Output of a DFT surrogate for possibly hypothetical materials (not calculations)

With ML-r2SCAN+rVV10, we obtain for monolayer SnS2 on Al(110) a unrelaxed work of separation of 7.56 J/m².
With ML-r2SCAN+rVV10, we obtain for triclinic C₂₀H₁₆Cu₂N₄S₂₁V₈ (P1̄) a formation energy of -0.31 eV/atom.
With ML-r2SCAN with HSE06's shift, we obtain for amorphous titanium strontium oxide (Ti₀.₈₉Sr₀.₁₁O₁.₈₉) (remark: a learned potential made the glass; this method failed a lab check) an estimated Tauc gap of 4.08 eV.
With ML-r2SCAN meta-GGA, we obtain for amorphous SiO2/HfO2 with an oxide layer of Po, at 10.9×10¹⁴ cations/cm² (remark: a learned potential made the glass; this method failed a lab check; the HfO2 is largely crystalline) a threshold shift of -0.844 V.
Calculations on orthorhombic Mg₃MnPt₄ (Pmma) with ML-r2SCAN meta-GGA yield an estimated band gap of 0.00 eV.
With ML-r2SCAN with hybrid band edges, we obtain for the Sn₀.₄Ti₀.₆O₂/GaN interface (remark: a learned potential made the glass; this method failed a lab check) an electron barrier of 0.36 eV.
Calculations on amorphous Y0.5Si0.5N1.17 on GaN with ML-r2SCAN with hybrid band edges (remark: a learned potential made the glass; this method failed a lab check) yield an electron barrier of 1.02 eV.
With ML-r2SCAN with HSE06 band edges, we obtain for a sulfur-for-fluorine substitution in orthorhombic Ba₃HfF₁₀ (Cmcm) (remark: further charges may be stable) a transition level above valence band (+1/0) of 3.64 eV.
With ML-r2SCAN+rVV10, we obtain for Cu₂O(111) with a PtTe(0001) overlayer (remark: this method failed a lab check) a work of separation of 0.89 J/m².
Calculations on AlSb(001) covered by α-FeSi₂ with ML-r2SCAN meta-GGA yield an interface energy of 1.66 J/m².
Calculations on the (113) surface of tetragonal CaBe₄CN₂ (P4/mmm) with ML-r2SCAN meta-GGA yield a surface energy of 1.35 J/m2.
With ML-r2SCAN meta-GGA, we obtain for a stack with a mixed oxide of gallium (50%) and niobium (50%) between amorphous SiO₂ and amorphous HfO₂ (remark: a learned potential made the glass; this method failed a lab check; the HfO2 is largely crystalline) a threshold shift of 0.001 V.